Estimated by a model fitted to DFT

## SiC (F-43m), Li substituting C and migrating via a C vacancy, q = +1, 3C
estimated r2SCAN results
rate-limiting migration barrier: 3.81 eV

## monoclinic HfO2, Li on Hf's site next to interstitial Li
ML-HSE06 results
remark: shallow levels aren't counted
0/-2 transition level relative to the CBM (downward): 4.25 eV